Values estimated by a neural network for possibly hypothetical materials (not first-principles results):

Calculations on CdNa3F6 in C2/m with ML-r²SCAN yield a constant-volume specific heat capacity at 298 K of 0.769 kJ/(kg K). Calculations on RbEu2VO6 in C2/m with ML-r²SCAN yield a constant-volume specific heat capacity at 298 K of 0.379 kJ/(kg K). Calculations on Cu3Zn(P2O7)2 in P1 with ML-r2SCAN+U yield a constant-volume specific heat capacity at 298 K of 0.598 kJ/(kg K). Calculations on BaV3O7 in Pnma with ML-r2SCAN+U yield a constant-volume specific heat capacity at 298 K of 0.509 kJ/(kg K).